{"formula": "orthorhombic Ru-Pt-Zn compound RuPtZn6", "sg": "Pmm2, No. 25", "xc": "ML-DFT (r2SCAN)", "maximum plasma frequency [eV]": 5.7}
{"formula": "CaAu2Zn5", "sg": "Immm", "xc": "ML-DFT (r2SCAN)", "maximum plasma frequency [eV]": 6.7}
{"formula": "hexagonal hafnium palladium sulfide Hf6PdS2", "sg": "P-62m, No. 189", "xc": "ML-DFT (r2SCAN)", "maximum plasma frequency [eV]": 5.0}
{"formula": "orthorhombic NiNb2Gd3Te4S3", "sg": "Cmce, No. 64", "xc": "ML-DFT (r2SCAN)", "maximum plasma frequency [eV]": 2.4}
{"formula": "tetragonal La-Zr-Pd compound LaZrPd2", "sg": "P4/mmm, No. 123", "xc": "ML-DFT (r2SCAN)", "maximum plasma frequency [eV]": 5.2}
{"formula": "EuSc2Ni3", "sg": "P4/mmm", "xc": "ML-DFT (r2SCAN)", "maximum plasma frequency [eV]": 4.8}
{"formula": "EuPdSn", "sg": "Pnma", "xc": "ML-DFT (r2SCAN)", "maximum plasma frequency [eV]": 3.0}
{"formula": "orthorhombic Ti-V-Fe compound Ti4VFe3", "sg": "Pmmm, No. 47", "xc": "ML-DFT (r2SCAN)", "maximum plasma frequency [eV]": 3.5}
{"formula": "tetragonal Nb-Mo-Al compound Nb4MoAl", "sg": "P4/mmm, No. 123", "xc": "ML-DFT (r2SCAN)", "maximum plasma frequency [eV]": 5.1}
{"formula": "rhombohedral Pt-Ag-Hg compound Pt9Ag17Hg", "sg": "R3m, No. 160", "xc": "ML-DFT (r2SCAN)", "maximum plasma frequency [eV]": 5.8}
{"formula": "orthorhombic Co-Ni-Pd compound CoNi5Pd2", "sg": "Immm, No. 71", "xc": "ML-DFT (r2SCAN)", "maximum plasma frequency [eV]": 6.2}
{"formula": "tetragonal lanthanum iron palladium carbide La2FePdC", "sg": "P4/mmm, No. 123", "xc": "ML-DFT (r2SCAN)", "maximum plasma frequency [eV]": 3.2}
{"formula": "CaAlSn2", "sg": "I4/mmm", "xc": "ML-DFT (r2SCAN)", "maximum plasma frequency [eV]": 5.5}
{"formula": "tetragonal La4Sr2As3N2", "sg": "I4/mmm, No. 139", "xc": "ML-r²SCAN+rVV10", "maximum plasma frequency [eV]": 2.4}
{"formula": "hexagonal yttrium manganese antimonide Y6MnSb2", "sg": "P-62m, No. 189", "xc": "ML-r²SCAN+rVV10", "maximum plasma frequency [eV]": 2.4}
{"formula": "rhombohedral Sn-Hf-Pd compound Sn3HfPd4", "sg": "R-3m, No. 166", "xc": "ML-DFT (r2SCAN)", "maximum plasma frequency [eV]": 4.9}